- IrO2 in contact with InP (110): ML-r2SCAN γ_int -2.7 J/m2
- La4Y2Cu3P3O6 [Cmc21]: ML-r2SCAN electron effective mass m* 0.7 m₀
- amorphous Si58Sr42 oxynitride with 50% N: ML-r2SCAN+rVV10 (remark: a learned potential made the glass) elastic modulus (E) 93 GPa
- BiAl0.75Sc0.25O3/Sr0.5Pb0.5HfO3 on Sr0.5Pb0.5Sn0.5Ti0.5O3(001): an ML model of a dielectric-dependent hybrid + spin-orbit coupling (remark: this method failed a lab check) CBM of Sr0.5Pb0.5HfO3 relative to BiAl0.75Sc0.25O3 1.3 eV
- amorphous Si88Ba12 oxynitride with 20% N: ML-r2SCAN+rVV10 (remark: a learned potential made the glass) elastic modulus (E) 81 GPa
- Al1 B1 Hf1 O5 [P-1, No. 2]: ML-GW (G0W0@r2SCAN) predicted VBM–CBM gap 7.7 eV
- Y4FeAu3 [P4/mmm]: ML-r2SCAN shear modulus 31 GPa
- La1 Pd4 Si3(113) [P4/mmm, No. 123]: ML-r2SCAN specific surface energy 1.3 J/m2